Estimated by a model fitted to DFT

surrogate r²SCAN+rVV10 predicts that NiSi(001) on a BaPbO$_3$(121) substrate (remark: this method failed a lab check: work of separation) has a work of separation of 3.21 J/m².
surrogate r²SCAN+rVV10 gives HoTl(111) on a TiSb$_2$(112) substrate a work of separation of 2.35 J/m².
surrogate r²SCAN+rVV10 gives P-3c1 Mg4Nb2O9(0001) on P63mc CdSe(0001)A a work of separation of 0.75 J/m².
surrogate r²SCAN+rVV10 predicts that Hf$_3$Ge$_2$(110) on an InF$_3$(10-14) substrate (remark: this method failed a lab check: work of separation) has a work of separation of 3.26 J/m².
surrogate r²SCAN+rVV10 gives R-3c LaAlO3(01-12) on P21/m Bi2In4S9(001) a work of separation of 0.93 J/m².
surrogate r²SCAN+rVV10 gives the rock salt-type ZrC(110)/Li(110) interface (remark: this method has passed no lab check, and failed one on pairs that react) a work of separation of 2.35 J/m².
surrogate r²SCAN+rVV10 predicts that Ni$_5$Ge$_3$(110) on an AlGaN$_2$(100) [wurtzite (11-20)] substrate (remark: this method failed a lab check: work of separation) has a work of separation of 1.84 J/m².
surrogate r²SCAN+rVV10 predicts that Co$_2$AlSi$_2$(11-20) on a Fe(110) substrate has a work of separation of 4.12 J/m².
surrogate r²SCAN+rVV10 gives the ZrO$_2$(001) (baddeleyite type)/Pb(001) interface (remark: this method failed a lab check: a work of adhesion's change between two substrates) a work of separation of 0.47 J/m².
surrogate r²SCAN+rVV10 gives Al(110) on a La$_2$BiO$_2$(101) substrate a work of separation of 1.25 J/m².
surrogate r²SCAN+rVV10 predicts that NbAu$_2$(10-11) on a MgSb$_2$O$_6$(100) substrate (remark: this method failed a lab check: work of separation) has a work of separation of 2.65 J/m².
surrogate r²SCAN+rVV10 predicts that LaRhO$_3$(110) on a FeP$_2$(001) substrate has a work of separation of 3.03 J/m².
surrogate r²SCAN+rVV10 predicts that the rhombohedral trifluoride-type AlF$_3$(01−12)/Al(001) interface (remark: this method failed a lab check: a work of adhesion's change between two substrates) has a work of separation of 0.36 J/m².
surrogate r²SCAN+rVV10 predicts that P-3m1 TiS2(0001) on F-43m InP(110) has a work of separation of 0.35 J/m².
surrogate r²SCAN+rVV10 gives Pnma Co2Si(101) on Fm-3m Co(100) a work of separation of 4.51 J/m².
surrogate r²SCAN+rVV10 predicts that the FeSi-type CoSi(110)/Os(0001) interface (remark: this method has passed no lab check, and failed one on pairs that react) has a work of separation of 4.26 J/m².
surrogate r²SCAN+rVV10 predicts that Th(111) on a V(110) substrate has a work of separation of 3.26 J/m².
surrogate r²SCAN+rVV10 gives Ho(10-11) on a cubic La(111) substrate a work of separation of 1.96 J/m².
surrogate r²SCAN+rVV10 gives YPd$_3$(111) on a cubic TaN(100) substrate a work of separation of 2.34 J/m².
surrogate r²SCAN+rVV10 predicts that BaNb$_4$O$_6$(001) on a Sr$_3$P$_4$(100) substrate (remark: this method failed a lab check: work of separation) has a work of separation of 0.73 J/m².
surrogate r²SCAN+rVV10 gives Cmcm CaAg(111) on Pm-3m ErMg(100) a work of separation of 1.64 J/m².
surrogate r²SCAN+rVV10 predicts that BaMoO$_3$(100) on a Ga$_2$AsP(112) [zincblende (110)] substrate (remark: this method failed a lab check: work of separation) has a work of separation of 0.88 J/m².
surrogate r²SCAN+rVV10 predicts that CaZnF$_4$(101) on a Ba$_2$TiSi$_2$O$_8$(110) substrate has a work of separation of 1.57 J/m².
surrogate r²SCAN+rVV10 predicts that the anti-CdI2-type Ta$_2$C(0001)/Cd(0001) interface (remark: this method has passed no lab check, and failed one on pairs that react) has a work of separation of 2.83 J/m².